Machine-learning estimates, not calculations

4H-SiC, complex formed by substitutional Te on the Si site and substitutional Ti on the Si site | ML-predicted HSE06 (remark: shallow levels aren't counted) | E(−1/0) - E_VBM 2.91 eV
β-Si₃N₄ (P6₃/m), complex formed by substitutional As on the Si site and substitutional O on the N site | estimated HSE06 (remark: shallow levels aren't counted) | E(0/+2) - E_VBM 1.63 eV
wurtzite AlN (P63mc), Fe on Al's site next to Te on N's site | ML-estimated HSE06 (remark: shallow levels aren't counted) | E(−1/0) - E_VBM 5.41 eV
alpha-Al₂O₃, complex formed by substitutional Ca on the Al site and substitutional Hf on the Al site | ML-estimated HSE06 (remark: shallow levels aren't counted) | E(0/+1) - E_VBM 0.67 eV
2H-MoS2 (P63/mmc), Si on Mo's site next to Zr on Mo's site | ML-predicted HSE06 (remark: shallow levels aren't counted) | E(−3/−2) - E_VBM 1.1 eV
α-quartz GeO₂, complex formed by substitutional Al on the Ge site and substitutional Se on the O site | estimated HSE06 (remark: shallow levels aren't counted) | E(+1/+3) - E_VBM 1.09 eV
GaN, complex formed by substitutional Li on the Ga site and substitutional Ta on the Ga site | surrogate HSE06 (remark: shallow levels aren't counted) | E(0/+1) - E_VBM 0.39 eV
zircon-type ZrSiO₄, complex formed by substitutional In on the Si site and an interstitial H atom | ML-predicted HSE06 (remark: shallow levels aren't counted) | E(−2/0) - E_VBM 5.08 eV
rutile SnO₂ (P4₂/mnm), complex formed by substitutional In on the Sn site and substitutional Sc on the Sn site | estimated HSE06 (remark: shallow levels aren't counted) | E(−2/−1) - E_VBM 1.5 eV
Si, complex formed by a P substitutional and an interstitial Na atom | ML-estimated HSE06 (remark: shallow levels aren't counted) | E(0/+2) - E_VBM 0.84 eV
monoclinic Ga₂O₃, complex formed by substitutional Fe on the Ga site and substitutional Ni on the Ga site | estimated HSE06 (remark: shallow levels aren't counted) | E(−1/0) - E_VBM 1.65 eV
polar orthorhombic HfO₂ (Pca2₁), complex formed by substitutional Cd on the Hf site and substitutional N on the O site | ML-estimated HSE06 (remark: shallow levels aren't counted) | E(+3/+5) - E_VBM 0.66 eV
diamond (C), complex formed by a Mg substitutional and an interstitial Na atom | ML-estimated HSE06 (remark: shallow levels aren't counted) | E(0/+1) - E_VBM 1.48 eV
bixbyite In2O3 (Ia-3), Ca on In's site next to Ti on In's site | surrogate HSE06 (remark: shallow levels aren't counted) | E(0/+1) - E_VBM 0.37 eV
monoclinic ZrO₂, complex formed by substitutional Mo on the Zr site and an interstitial C atom | ML-HSE06 (remark: shallow levels aren't counted) | E(+5/+6) - E_VBM 1.91 eV
GaAs, complex formed by substitutional In on the Ga site and substitutional Li on the Ga site | ML-HSE06 (remark: shallow levels aren't counted) | E(−1/0) - E_VBM 0.09 eV
cubic Y₂O₃, complex formed by substitutional Al on the Y site and substitutional S on the O site | surrogate HSE06 (remark: shallow levels aren't counted) | E(−1/0) - E_VBM 5.47 eV
ZnO, complex formed by substitutional C on the Zn site and substitutional Y on the Zn site | ML-predicted HSE06 (remark: shallow levels aren't counted) | E(+1/+3) - E_VBM 1.69 eV
InGaZnO₄ (P2/m), complex formed by substitutional Li on the Ga site and substitutional Si on the Ga site, ordered alloy phase | estimated HSE06 (remark: shallow levels aren't counted) | E(−1/0) - E_VBM 0.85 eV